Estimates, from a fitted model

For each compound: ML-estimated E_g [electron volts]; ML-estimated Young's modulus [gigapascals]; ML-estimated volume per atom [Å³]; ML-estimated ΔH_f [eV/atom]
Tl2InAlSe4 = 1.59 37.2 27.2 -0.69
As4H26SeN4O20 = 4.67 27.4 9.59 -0.9
Zn3B1.8Bi0.2O6 = 2.74 98 11.33 -2.1
Na2HgGeS4 [I-42m, no. 121] = 2.66 30.0 23.6 -0.80
tellurium(II) oxide [P-1, no. 2] = 2.18 55 19.03 -0.8
MgAg2GeS4 = 2.73 47.7 22.1 -0.66
K3O0.8S0.2 = 1.94 9.3 42.0 -0.9
Li0.1Ni0.9O = 3.82 219 9.08 -1.3